Surrogate-model predictions

alpha-Al2O3, complex of Lu in place of one Al atom and a Nb atom occupying an Al site | ML-estimated HSE06 | binding energy, neutral complex from neutral partners: 0.34 eV
In2O3 (space group Ia-3), Re_int, q = +3, bixbyite | ML-estimated HSE06 | migration enthalpy: 1.93 eV
HfO2, C_O-V_O pair in the -2 charge state, monoclinic | ML-predicted r2SCAN | migration enthalpy: 3.25 eV
HfSiO4 (space group I41/amd), nearest-neighbour configuration of a single La atom replacing Si and the Ni-on-Si substitution | ML-HSE06 | complex binding energy, La_Si(+1) + Ni_Si(+1) → La_Si–Ni_Si(+2): 0.76 eV
zinc-blende InP, Cd_In bound to a nearest-neighbour In vacancy, q = -4 | estimated HSE06 | hopping barrier for long-range diffusion: 1.9 eV
bulk 2H-MoS2, Al on Mo's site next to Nb on Mo's site | estimated HSE06 | pair binding energy (Al_Mo(-1) + Nb_Mo(-1) → Al_Mo–Nb_Mo(-2)): -0.44 eV
quartz-type GeO2, C on the Ge sublattice adjacent to a single Al atom replacing Ge | ML-predicted HSE06 (remark: shallow levels aren't counted) | ε(+1/0) above the valence band maximum: 0.79 eV
4H-SiC, Al on the Si site paired with an Al_Si substitution | ML-predicted HSE06 | binding energy, neutral complex from neutral partners: 0.23 eV
hexagonal La2O3, S-on-O substitution directly beside the P-on-O substitution | ML-predicted HSE06 | binding energy associated with P_O(+3) + S_O(0) → P_O–S_O(+3): 1.36 eV
ZB GaAs, Sn on the Ga site paired with Ti replacing a Ga atom | surrogate HSE06 (remark: shallow levels aren't counted) | E(+2/+1) − E_VBM: 0.41 eV
silicon, Ag on Si's site next to interstitial Co | surrogate HSE06 | binding energy of the pair in charge state -1: 1.39 eV
monoclinic Ga2O3, vacancy of O next to interstitial Cu | ML-estimated HSE06 (remark: shallow levels aren't counted) | +3/+1 level, VBM-referenced: 2.17 eV